# Approximate values from a learned model

## GaN(000-1)/Yb3Ge5 interface
ML-r2SCAN with HSE06 band edges results
remark: this method failed a lab check
electron barrier: 1.16 eV

## Li15Co3Ag5RhSe16 (P3m1)
ML-r2SCAN+rVV10 results
estimated band gap: 0.10 eV

## BaSnNbN3 (P3_2, no. 145)
ML-DFT-r2SCAN results
electronic permittivity: 6.96

## In3SbS2 (Immm, no. 71)
ML-DFT-r2SCAN results
bulk modulus: 59 GPa

## Ba2P7I(10-1) surface (P2_1/m, no. 11), from the bulk band edges
ML-DFT-HSE06 results
ionization potential: 4.84 eV

## CaRh3Ga2 (P6322)
ML-DFT-r2SCAN results
formation energy: -0.66 eV/atom

## Sr5As3H (P6_3/mcm, no. 193)
ML-r2SCAN+rVV10 results
electron effective mass: 1.01 m_e

## KTaO3 (Pma2, no. 28)
ML-DFT-r2SCAN results
electronic permittivity: 4.52

## Y2HfS5 (Pnma, no. 62), antisite Hf on the Y sublattice, in the growth that favours it most
ML-r2SCAN+rVV10 with HSE06 band edges results
remark: further charges may be stable
formation energy with Fermi level in mid gap: 0.09 eV

## K2BiHCl6 (P1, no. 1)
ML-DFT-r2SCAN results
electronic permittivity by r2SCAN: 2.93

## Ca4Si2O7F2 (P2_1/c, no. 14), P-for-O substitution
ML-r2SCAN with HSE06 band edges results
remark: further charges may be stable
transition level above valence band (0/-1): 3.34 eV

## junction between In0.5Ga0.5As and AlAs0.75Sb0.25 (substrate: InP(001))
ML-HSE06 + SOC results
remark: this method failed a lab check
electron barrier from the first layer into the second: 0.69 eV

## MgZrSe2 (P63/mmc)
ML-GW (G0W0 from r2SCAN) results
estimated band gap: 0.73 eV

## C9H10N4S2 (P-1)
ML-r2SCAN+rVV10 results
hole mass: 6.4 m_e

## Ca3BeSe4 (Cmmm, no. 65)
ML-r2SCAN+rVV10 results
formation energy: -1.84 eV/atom

## SrAu4Tl4(211) surface (P4_2/nmc, no. 137)
ML-DFT-r2SCAN results
work function: 3.69 eV

## AlP(001)/ScAl3 interface
ML-DFT-r2SCAN results
interface energy: 0.79 J/m²

## Na4Ti4ZnCdO12 (P-1, no. 2)
ML-DFT-r2SCAN results
static dielectric constant: 26.2

## LiAuSn (P6_3/mmc, no. 194)
ML-DFT-PBEsol results
resistivity at 300 K: 21.0 μΩ cm

## C12H8IN3 (P-1, no. 2)
ML-r2SCAN+rVV10 results
hole mass: 5.8 m_e

## Sr2Y2Mo4As7Rh2 (F-43m)
ML-DFT-HSE06 results
estimated band gap: 0.00 eV

## ScAs3S6 (C2/m, no. 12)
ML-r2SCAN+rVV10 results
bulk modulus: 30.9 GPa

## Zr in the Ir matrix (T = 800 K)
ML-DFT-r2SCAN results
free energy of segregation to grain boundaries: -0.74 eV

## GeNb3S6 (P63/mcm), (0001) surface
ML-r2SCAN+rVV10 results
surface energy: 0.30 J/m2

## Sr2PaO3N (Immm, no. 71)
ML-DFT-r2SCAN results
electron effective mass: 2.22 m_e

## CsK3ZnAsP (C2, no. 5)
ML-DFT-r2SCAN results
bulk modulus: 15.4 GPa

## diamond(111)/Sb interface
ML-r2SCAN with HSE06 band edges results
remark: this method failed a lab check
electron barrier: 3.98 eV

## Y2MnO2Se2 (C2/m), Cl on Se's site
ML-r2SCAN with HSE06 band edges results
remark: further charges may be stable
transition level above valence band (+1/0): 2.64 eV

## SrCuAs(10-10) (P6_3/mmc)/GaAs(100) (F-43m)
ML-r2SCAN+rVV10 results
remark: this method failed a lab check
work of separation: 1.14 J/m²

## RbNpO4 (P-1, no. 2), H at an interstitial site
ML-DFT-HSE06 results
remark: further charges may be stable
transition level above valence band (0/-1): 3.01 eV

## Ba4Hf3ZrO12 (P-1, no. 2), neutral O vacancy, O-rich
ML-DFT-r2SCAN results
formation energy: 7.06 eV

## RbAuSnTe3(112) surface (Ibam, no. 72), from the bulk band edges
ML-r2SCAN+rVV10 results
ionization potential: 4.98 eV